# Neural-network predictions for materials that may not exist

Cu5Te2Se2 in Amm2, Cu and Te on each other's sites, charge: 0 | ML-r2SCAN | ΔE for site exchange of a nearby atom pair 1.83 eV
Sc$_{8}$PdNi$_{2}$ in C2/m, #12, Ni_Pd–Pd_Ni double antisite, charge: 0 | ML-r2SCAN | ΔE for site exchange of a nearby atom pair 0.08 eV
La3Mg12Sc in Pm-3m, Mg and Sc on each other's sites, charge: 0 | ML-r2SCAN | ΔE for site exchange of a nearby atom pair 0.26 eV
Sr2AuTe in Cmcm, Au and Te on each other's sites, charge: 0 | ML-r2SCAN | ΔE for site exchange of a nearby atom pair 1.09 eV
C$_{13}$H$_{12}$Cl$_{2}$O$_{6}$Zn in P$\bar{1}$, #2, H_C–C_H double antisite, charge: 0 | ML-r2SCAN | ΔE for site exchange of a nearby atom pair 0.86 eV
CuGa$_{2}$InSe$_{4}$ in I$\bar{4}$2m, #121, Cu_Ga–Ga_Cu double antisite, charge: 0 | ML-r2SCAN | ΔE for site exchange of a nearby atom pair 0.33 eV
AcSbTe$_{3}$ in R3m, #160, Sb_Ac–Ac_Sb double antisite, charge: 0 | ML-r2SCAN+rVV10 | ΔE for site exchange of a nearby atom pair 0.12 eV
La$_{3}$Ag$_{2}$Au in Cmmm, #65, Ag_Au–Au_Ag double antisite, charge: 0 | ML-r2SCAN | ΔE for site exchange of a nearby atom pair -0.10 eV
V$_{4}$Mo$_{3}$Ru in Pmmm, #47, single Ru ↔ V site swap, charge: 0 | ML-r2SCAN | ΔE for site exchange of a nearby atom pair 0.58 eV
CuSr$_{2}$InSb$_{4}$ in C2/c, #15, Cu_Sr–Sr_Cu double antisite, charge: 0 | ML-r2SCAN | ΔE for site exchange of a nearby atom pair 2.12 eV
LuRe2 in P63/mmc, Re and Lu on each other's sites, charge: 0 | ML-r2SCAN | ΔE for site exchange of a nearby atom pair 4.17 eV
Ti4NbGe3 in I4/mcm, Nb and Ti on each other's sites, charge: 0 | ML-r2SCAN | ΔE for site exchange of a nearby atom pair 0.29 eV
Ba$_{2}$HfIn$_{9}$ in P4/mmm, #123, Hf_Ba–Ba_Hf double antisite, charge: 0 | ML-r2SCAN | ΔE for site exchange of a nearby atom pair 1.23 eV
Fe$_{2}$Pt$_{3}$Si$_{3}$ in P2$_{1}$/c, #14, Pt_Si–Si_Pt double antisite, charge: 0 | ML-r2SCAN | ΔE for site exchange of a nearby atom pair 1.52 eV
HfP$_{2}$ in Pnma, #62, P_Hf–Hf_P double antisite, charge: 0 | ML-r2SCAN | ΔE for site exchange of a nearby atom pair 3.62 eV
CaPtTl$_{2}$ in Cmcm, #63, Ca_Pt–Pt_Ca double antisite, charge: 0 | ML-r2SCAN | ΔE for site exchange of a nearby atom pair 2.03 eV
Nb2GeP in P63/mmc, P and Nb on each other's sites, charge: 0 | ML-r2SCAN | ΔE for site exchange of a nearby atom pair 5.95 eV
NbTe$_{5}$ in Cmcm, #63, Nb_Te–Te_Nb double antisite, charge: 0 | ML-r2SCAN+rVV10 | ΔE for site exchange of a nearby atom pair 3.11 eV
Au$_{3}$PS$_{4}$ in Pmn2$_{1}$, #31, P_S–S_P double antisite, charge: 0 | ML-r2SCAN | ΔE for site exchange of a nearby atom pair 2.70 eV
Be$_{3}$ZnSe$_{4}$ in P$\bar{4}$3m, #215, Be_Zn–Zn_Be double antisite, charge: 0 | ML-r2SCAN+rVV10 | ΔE for site exchange of a nearby atom pair -0.08 eV
RhSn$_{2}$ in P2$_{1}$/c, #14, Sn_Rh–Rh_Sn double antisite, charge: 0 | ML-r2SCAN | ΔE for site exchange of a nearby atom pair 2.86 eV
CaCd$_{7}$Se$_{8}$ in P3m1, #156, Ca_Cd–Cd_Ca double antisite, charge: 0 | ML-r2SCAN | ΔE for site exchange of a nearby atom pair 0.23 eV
HfTa$_{3}$C$_{4}$ in Pm$\bar{3}$m, #221, Hf_Ta–Ta_Hf double antisite, charge: 0 | ML-r2SCAN | ΔE for site exchange of a nearby atom pair -0.17 eV
MnW3B4 in Pm, W and Mn on each other's sites, charge: 0 | ML-r2SCAN | ΔE for site exchange of a nearby atom pair 0.08 eV